* crystalline MoVN2/a-SiO2 stack: ML-DFT (r2SCAN) (remark: a learned potential made the glass) unrelaxed work of separation 0.8 J/m²
* CoV/a-HfO2 stack: ML-DFT (r2SCAN) (remark: a learned potential made the glass) unrelaxed work of separation 2.9 J/m²